Machine-learned estimates follow: all values approximate what the named method would give, and none is a calculation or measurement. Some random noise has been added.

For Ag on N's site next to As on O's site in sinoite (Si2N2O), the pairing energy for neutral defects (> 0 is attractive) at the surrogate hybrid DFT (HSE06) level of theory is about 1.2 eV.
The entry for a F–Nb defect pair (F_{O}–Nb_{Y}) in C-type yttrium sesquioxide records the surrogate hybrid DFT (HSE06) Eb for neutral pair from neutral constituents (positive = bound) as -0.4 eV.
In the case of a Zr_La-Sb_O pair in A-La₂O₃, the complex binding energy (neutral defects, positive = bound) from surrogate hybrid DFT (HSE06) is about 3.8 eV.
Note that the surrogate hybrid DFT (HSE06) binding energy (positive if they attract) (between neutral defects) for substitutional bismuth next to the nickel interstitial in diamond (C) is 1.6 eV.
Within surrogate hybrid DFT (HSE06), the binding energy (positive if they attract) (between neutral defects) for Zr on Hf's site next to interstitial Sc in HfSiO4 (I41/amd) comes to 1.0 eV.
At the surrogate hybrid DFT (HSE06) level, the binding energy E<sub>b</sub> (positive = bound) for neutral defects for an O vacancy neighboring a Mo-for-Hf substitution in ferroelectric orthorhombic HfO<sub>2</sub> is 2.9 eV.
For a system consisting of a defect pair of a Te dopant on an O site and Sc at an interstitial site in MgO, the surrogate hybrid DFT (HSE06) complex binding energy (positive means attraction) for neutral pair from neutral constituents is 1.6 eV.
Next is Si substituting for S adjacent to a single Mo vacancy in 1L-MoS2, where surrogate hybrid DFT (HSE06) puts the neutral-pair binding energy (positive when the pair is more stable than its separate neutral parts) at about 2.8 eV.
Surrogate hybrid DFT (HSE06) binding energy (> 0 is attractive) for neutral defects for the complex formed by Au at an interstitial site and S at an interstitial site (Au_i–S_i) in C-type yttrium(III) oxide: 1.8 eV.
For reference, the surrogate hybrid DFT (HSE06) binding energy E$_{b}$ (neutral pair from neutral constituents, energy released on pairing) for a phosphorus–hydrogen defect pair (P$_{Sc}$–H$_{O}$) in cubic Sc$_{2}$O$_{3}$ is about 2.55 eV.
